# Values estimated by a neural network for possibly hypothetical materials (not calculations)

Calculations on the MgTe/Hg0.375Cd0.3125Mg0.3125Te interface (substrate: CdTe(001)) with ML-HSE06+SOC (remark: this method failed a lab check) yield a conduction-band offset (second layer minus the first layer) of -1.24 eV.